Estimates from a network trained on simulations for materials that may not exist (not simulated directly).

Within ML-r²SCAN, Al2UO6 (P2/c) (temperature: 300) is found to have an isotopically pure average lattice thermal conductivity at 300 K (r2SCAN, BTE) of 7.6 W/mK. ZnCaO2 (F-43m) (at 300 K) was studied in ML-r²SCAN, where its isotope-pure lattice thermal conductivity (LTC) equals 14.6 W/mK. Within ML-r2SCAN+rVV10, Au₂BeSiTe₄ (#121) (at a temperature of 300 K) is found to have an isotope-pure lattice thermal conductivity (LTC) of 1.29 W/mK. the lithium tin selenide Li₂Sn₂Se₃ (#8) (at a temperature of 300 K) was studied in ML-r2SCAN+rVV10, where its isotope-pure lattice thermal conductivity (LTC) equals 1.30 W/mK. Within ML-r²SCAN, the calcium iron nitride Ca₃Fe₂N₄ (#52) (at a temperature of 300 K) is found to have an isotope-pure lattice thermal conductivity (LTC) of 3.6 W/mK. the sodium oxide Na₂O (#225) (temperature: 300) was studied in ML-r²SCAN, where its isotopically pure average lattice thermal conductivity at 300 K (r2SCAN, BTE) equals 10.2 W/mK. CaNa₄P₄S₁₆Sr₃ (#2) (at a temperature of 300 K) was studied in ML-r2SCAN+rVV10, where its isotope-pure lattice thermal conductivity (LTC) equals 0.58 W/mK. Within ML-r2SCAN+rVV10, Sr5Nb2O10 (Pc) (temperature: 300) is found to have an isotopically pure average lattice thermal conductivity at 300 K (r2SCAN, BTE) of 1.31 W/mK. GeMg₂Se₄ (#82) was studied in ML-r2SCAN+rVV10, where its isotopically pure average lattice thermal conductivity at 300 K (r2SCAN, BTE) equals 5.3 W/mK. Within ML-r²SCAN, the magnesium zinc phosphide MgZn₂P₂ (#194) (at a temperature of 300 K) is found to have an isotope-pure lattice thermal conductivity (LTC) of 2.62 W/mK. CsZnAs (P63/mmc) (at 300 K) was studied in ML-r²SCAN, where its isotope-pure lattice thermal conductivity (LTC) equals 3.04 W/mK. Cu16AsP15N32 (I-4) (at 300 K) was studied in ML-r²SCAN, where its isotope-pure lattice thermal conductivity (LTC) equals 7.5 W/mK. B₂CdLa₂O₁₃Pb₃ (#2) (at a temperature of 300 K) was studied in ML-r2SCAN+U, where its isotope-pure lattice thermal conductivity (LTC) equals 2.13 W/mK. Within ML-r²SCAN, Al₉Ga₃La₂O₂₀Po (#2) is found to have an isotopically pure average lattice thermal conductivity at 300 K (r2SCAN, BTE) of 3.5 W/mK. RaIn4Se7 (Pmn21) (temperature: 300) was studied in ML-r²SCAN, where its isotopically pure average lattice thermal conductivity at 300 K (r2SCAN, BTE) equals 0.38 W/mK. Within ML-r²SCAN, K3Yb(SO4)3 (Cc) (temperature: 300) is found to have an isotopically pure average lattice thermal conductivity at 300 K (r2SCAN, BTE) of 0.65 W/mK. Ca2Ge2As3P (C2) was studied in ML-r²SCAN, where its isotopically pure average lattice thermal conductivity at 300 K (r2SCAN, BTE) equals 0.97 W/mK. F₂Mg₃O₁₂Ta₄ (#15) was studied in ML-r²SCAN, where its isotopically pure average lattice thermal conductivity at 300 K (r2SCAN, BTE) equals 5.0 W/mK. the copper niobium sulfide Cu₃NbS₄ (#215) was studied in ML-r²SCAN, where its isotopically pure average lattice thermal conductivity at 300 K (r2SCAN, BTE) equals 4.9 W/mK. Al₂BGaS₆ (#9) was studied in ML-r2SCAN+rVV10, where its isotopically pure average lattice thermal conductivity at 300 K (r2SCAN, BTE) equals 6.1 W/mK. the strontium magnesium phosphide Sr₂MgP₂ (#6) (at a temperature of 300 K) was studied in ML-r²SCAN, where its isotope-pure lattice thermal conductivity (LTC) equals 3.14 W/mK. Within ML-r²SCAN, SrPdF6 (R-3) (at 300 K) is found to have an isotope-pure lattice thermal conductivity (LTC) of 1.14 W/mK. CaCuAs (P63/mmc) was studied in ML-r²SCAN, where its isotopically pure average lattice thermal conductivity at 300 K (r2SCAN, BTE) equals 5.4 W/mK. the manganese cadmium mercury selenide Mn₃Cd₄Hg₈Se₁₅ (#9) was studied in ML-r2SCAN+rVV10, where its isotopically pure average lattice thermal conductivity at 300 K (r2SCAN, BTE) equals 0.42 W/mK.